ML estimates for real and hypothetical materials (not simulated directly)

formula	space group	method	interband contribution to ε_2 at 1.5 eV
Sc₈O₃F₅	R3̄m, rhombohedral	ML-DFT (r2SCAN)	16